| crystal | space group | theory | lowest plasmon energy [eV] |
|---|---|---|---|
| orthorhombic La$_3$WGe$_{10}$ | Pmmm, #47 | ML-r2SCAN meta-GGA | 15.1 |
| BaLaPr2Er3Se6S2 | P63/mmc | ML-r²SCAN+rVV10 | 5.2 |
| rhombohedral ordered Zn$_{0.25}$Mg$_{0.75}$ | R$\bar{3}$m, #166 | ML-r2SCAN meta-GGA | 11.5 |
| monoclinic V$_2$Au$_3$Bi$_2$ | C2/m, #12 | ML-r2SCAN meta-GGA | 12.6 |
| monoclinic Pt$_5$Pb | C2/m, #12 | ML-r2SCAN meta-GGA | 22.7 |
| tetragonal MnNi$_2$ | I4$_1$/amd, #141 | ML-r2SCAN meta-GGA | 11.6 |
| tetragonal V$_5$Cr$_4$Mo | P4/mmm, #123 | ML-r2SCAN meta-GGA | 10.7 |
| tetragonal ScIr$_2$Au | P4/mmm, #123 | ML-r2SCAN meta-GGA | 12.8 |
| monoclinic Y$_3$Ni$_2$Hf | C2/m, #12 | ML-r2SCAN meta-GGA | 13.2 |
| Hf3Pt3Ga2 | Cmcm | ML-r2SCAN meta-GGA | 15.7 |
| tetragonal Sr$_2$Cr$_2$Ge$_3$PRu$_2$ | I$\bar{4}$m2, #119 | ML-r2SCAN meta-GGA | 15.7 |
| orthorhombic La$_3$Co$_2$Ga$_3$ | Cmcm, #63 | ML-r2SCAN meta-GGA | 12.8 |
| orthorhombic ZrV$_3$C | Pnma, #62 | ML-r2SCAN meta-GGA | 16.5 |
| trigonal Sc$_4$CoPt$_2$ | P$\bar{3}$, #147 | ML-r2SCAN meta-GGA | 12.6 |
| tetragonal MgCoRh$_2$ | P4/mmm, #123 | ML-r2SCAN meta-GGA | 14.3 |
| MnRu3Al4 | I4/mmm | ML-r2SCAN meta-GGA | 21.7 |